Calculated results with some random noise added

Formula, Space group, System, Functional, Remark, Result
α-Al2O3, "R-3c, rhombohedral", F_O–C_O pair, approximate DFT-HSE06, -, binding energy (positive if they attract) (Fermi level at the conduction band's bottom) 0.9 eV
c-Si, -, v_Si–Zn_Si pair, approximate DFT-HSE06, -, binding energy (positive if they attract) (between neutral defects) 2.52 eV
monoclinic HfO2, P21/c, F on O's site next to N on O's site, approximate DFT-HSE06, F_O–N_O(+6) may not be converged, transition level above valence band (+6/+5) 0.18 eV
4H-SiC, -, v_C–v_C pair, approximate DFT-HSE06, -, binding energy (positive if they attract) (v_C(+1) + v_C(+1) → v_C–v_C(+2)) 1.34 eV
Ge-I, -, Sn_Ge–N_Ge pair, approximate DFT-HSE06, -, binding energy (positive if they attract) (Fermi level at the valence band's top) 0.61 eV
beta-Ga2O3, -, v_Ga–Hf_Ga pair, approximate DFT-HSE06, Hf_Ga–v_Ga can rearrange into a lower defect; v_Ga can rearrange into a lower defect, binding energy (positive if they attract) (Hf_Ga(+1) + v_Ga(-3) → Hf_Ga–v_Ga(-2)) 1.19 eV
A-type La2O3, -, Al_La–Al_La pair, approximate DFT-HSE06, some electrons of Al_La–Al_La(-2) may be the host's own, transition level above valence band (0/-2) 4.96 eV
alpha-quartz SiO2, P3221, C on Si's site next to interstitial F, approximate DFT-HSE06, C_Si–F_i(+1) can rearrange into a lower defect; C_Si–F_i can rearrange into a lower defect; F_i(+1) can rearrange into a lower defect; F_i can rearrange into a lower defect, binding energy (positive if they attract) (Fermi level at the valence band's top) 0.73 eV
ordered Hf0.5Zr0.5O2, "Pc, monoclinic", "v_O–Mg_Hf pair, an ordered alloy", approximate DFT-HSE06, -, transition level above valence band (-1/-2) 4.52 eV
argutite (GeO2), -, v_O–Ga_Ge pair, approximate DFT-HSE06, -, binding energy (positive if they attract) (Fermi level at the conduction band's bottom) 0.52 eV
β-Si3N4, "P6_3/m, hexagonal", H_i–B_Si pair, approximate DFT-HSE06, -, binding energy (positive if they attract) (between neutral defects) 3.61 eV
zinc blende InP, "F-43m, cubic", P_In–Cd_In pair, approximate DFT-HSE06, -, binding energy (positive if they attract) (Fermi level at the conduction band's bottom) -0.04 eV
monoclinic ZrO2, "P2_1/c, monoclinic", F_O–C_O pair, approximate DFT-HSE06, the host may rearrange around C_O(+4), binding energy (positive if they attract) (C_O(+4) + F_O(+1) → C_O–F_O(+5)) -0.48 eV
zinc blende ZnSe, -, N_Se–N_Se pair, approximate DFT-HSE06, -, binding energy (positive if they attract) (Fermi level at mid-gap) -0.16 eV
zinc blende CdTe, "F-43m, cubic", "interstitial gold (Au_i) diffusion, charge state +1", approximate DFT-HSE06, -, migration barrier (in all three dimensions) 0.78 eV
zinc-blende GaAs, F-43m, Be on Ga's site next to O on As's site, approximate DFT-HSE06, -, binding energy (positive if they attract) (Fermi level at mid-gap) 0.77 eV
rutile SnO2, P42/mnm, Ta on Sn's site next to Zn on Sn's site, approximate DFT-HSE06, -, transition level below conduction band (0/-1) 1.96 eV
wurtzite GaN, "P6_3mc, hexagonal", Ga_i–Sc_Ga pair, approximate DFT-HSE06, the host may rearrange around Sc_Ga–Ga_i(0), binding energy (positive if they attract) (between neutral defects) 0.25 eV
rhombohedral LiTaO3, "R3c, rhombohedral", "interstitial ruthenium (Ru_i) diffusion, charge state +2", approximate DFT-r2SCAN, -, migration barrier (in all three dimensions) 3.49 eV
Ga1 In1 O4 Zn1, "P2/m, monoclinic", "H_i–v_In pair, an ordered alloy", approximate DFT-HSE06, v_In–H_i(+2) can rearrange into a lower defect; the host may rearrange around v_In–H_i(+2); the host may rearrange around v_In(0), binding energy (positive if they attract) (v_In(0) + H_i(+1) + h⁺ → v_In–H_i(+2)) 1.22 eV
bixbyite Y2O3, "Ia-3, cubic", "interstitial platinum (Pt_i) diffusion, charge state 0", approximate DFT-HSE06, -, migration barrier (in all three dimensions) 1.46 eV
CuAu-I ordered InGaAs2, P-4m2, "S on As's site next to a vacancy of As, an ordered alloy", approximate DFT-HSE06, -, binding energy (positive if they attract) (between neutral defects) -0.02 eV
ZnO, P63mc, "Ru migration by the interstitial mechanism, wurtzite, charge +2", approximate DFT-r2SCAN, "At the highest saddle the closed shell isn't the lowest electronic state; If the spin changes on the way, to 4 unpaired electrons, the barrier in r2SCAN in the smaller cell could be as low as 1.13 eV; If the spin changes on the way, to 2 unpaired electrons, the barrier in r2SCAN could be as low as 1.01 eV; If the spin changes on the way, to 2 unpaired electrons, the barrier in HSE06 could be as low as 1.35 eV", migration barrier (within the (0 0 1) plane) 1.51 eV
zircon-type HfSiO4, "I4_1/amd, tetragonal", "interstitial hydrogen (H_i) diffusion, charge state +1", approximate DFT-r2SCAN, -, migration barrier (along [0 0 1]) 0.24 eV
wurtzite AlN, P63mc, O on N's site next to Ti on Al's site, approximate DFT-HSE06, -, binding energy (positive if they attract) (Fermi level at the valence band's top) -1.08 eV
rock salt MgO, "Fm-3m, cubic", "interstitial platinum (Pt_i) diffusion, charge state +2", approximate DFT-r2SCAN, -, migration barrier (in all three dimensions) 0.81 eV
fcc Rh, "Fm-3m, cubic", migration of the Mn_Rh–v_Rh pair, approximate DFT-r2SCAN, -, migration barrier (in all three dimensions) 2.38 eV